{"compound": "Ba2TiMoO6", "space_group": "I4/m", "system": "(101) surface, from the bulk band edges", "method": "ML-r2SCAN+U", "ionization energy [eV]": 3.21}
{"compound": "EuNi2Ge4", "space_group": "Cccm, No. 66", "method": "ML-r2SCAN", "E_form [eV/atom]": -0.43}
{"compound": "monolayer SnO on NbS2", "method": "ML-r2SCAN+rVV10 with HSE06 band edges", "remark": "this method failed a lab check", "Schottky barrier to the conduction band [eV]": 3.25}
{"compound": "CuAuAl2S4", "space_group": "I-42m, No. 121", "system": "copper diffusing interstitially, ion charge: 2, path: the easiest", "method": "ML-r2SCAN+rVV10 on a learned potential's paths", "migration energy ΔEm [eV]": 0.12}